Estimates only: a machine-learned model predicted what each named method would give, and no value below is a calculation or measurement. Some random noise has been added.

Property: interface segregation energy (referenced to the dopant inside the semiconductor, negative if the best interface site attracts it); system: the Hf_i defect at the interface of In<sub>0.9</sub>P<sub>0.1</sub>O<sub>1.6</sub> on Si(001) (remark: an idealized interface; a learned potential made the glass); ML-r2SCAN value: about -6.8 eV.
For reference, the ML-r2SCAN dopant segregation energy (best interface site relative to the semiconductor interior, negative if the interface is preferred) for the Zr interstitial where VN meets Si(110) (remark: an idealized interface) is -2.44 eV.
Modelling the Bi-on-Si substitution at the interface of Si(001) with an overlayer of Ba<sub>0.8</sub>La<sub>0.2</sub>O<sub>1.1</sub> (remark: an idealized interface; a learned potential made the glass) with ML-r2SCAN, one finds that the interface segregation energy (referenced to the dopant inside the semiconductor, negative if the best interface site attracts it) is -0.4 eV.
The ML-r2SCAN result for the interfacial segregation energy (energy at the preferred interface site, taking the semiconductor interior as zero) of the WP<sub>2</sub>/Si(111) interface with an extra W atom between lattice sites (remark: an idealized interface) is -3.4 eV.
